Values estimated by a neural network for real and hypothetical materials (not first-principles results)

## CuZn₄ (space group I4/m)
ML-r2SCAN meta-GGA results
plasma energy: 9.36 eV

## Sc₃Pd₅Zn (space group P6₃/mcm)
ML-r2SCAN meta-GGA results
plasma energy: 3.82 eV

## Y₄InFe₃ (space group Pmm2)
ML-r2SCAN meta-GGA results
plasma energy: 2.01 eV

## Cu₃SnSe₃Te (space group Cm)
ML-r2SCAN meta-GGA results
plasma energy: 2.76 eV

## VMoW (space group I41/amd)
an ML model of the bands' velocities (r2SCAN, with PBEsol's spin-orbit correction) results
r2SCAN plasma frequency: 6.39 eV

## GeBi3P2PdAu8 (space group P3m1)
ML-r2SCAN meta-GGA results
plasma energy: 4.74 eV

## Al₂Co₃ (space group I4/mmm)
ML-r2SCAN meta-GGA results
plasma energy: 5.15 eV

## PuTa₉Be₅₁ (space group P-1)
ML-r2SCAN meta-GGA results
plasma energy: 2.16 eV

## MgV4CrGe2 (space group C2/m)
ML-r2SCAN meta-GGA results
plasma energy: 1.95 eV

## La₅Zn₆Sn₁₃Sb₄ (space group P-62m)
ML-r2SCAN meta-GGA results
plasma energy: 3.03 eV

## HfZrAu₆ (space group Pmm2)
ML-r2SCAN meta-GGA results
plasma energy: 4.24 eV

## RuPtZnAl (space group F-43m)
ML-r2SCAN meta-GGA results
plasma energy: 6.06 eV

## BaLuAu2O5 (space group P4/mmm)
ML-r2SCAN+U results
plasma energy: 2.66 eV

## Ca₂RuC₂ (space group Pnma)
ML-r2SCAN meta-GGA results
r2SCAN plasma frequency: 2.06 eV

## Zr3Be3Pd21Pt4 (space group P21)
ML-r2SCAN meta-GGA results
plasma energy: 2.92 eV

## Tl3MoO7 (space group Cmcm)
ML-r2SCAN meta-GGA results
plasma energy: 1.80 eV